Estimates from a network trained on simulations for materials that may not exist:

amorphous Mo67Si27Zr6 oxide
functional: ML-r2SCAN+rVV10
remark: a learned potential made the glass
elastic modulus: 44.7 GPa

Zn₀.₂₅Mg₀.₇₅S₀.₇₅Se₀.₂₅/Hg₀.₅Zn₀.₅S heterojunction (substrate: GaAs(001))
functional: ML-HSE06 + spin-orbit coupling
remark: this method failed a lab check
CBO (Hg₀.₅Zn₀.₅S relative to Zn₀.₂₅Mg₀.₇₅S₀.₇₅Se₀.₂₅): -1.43 eV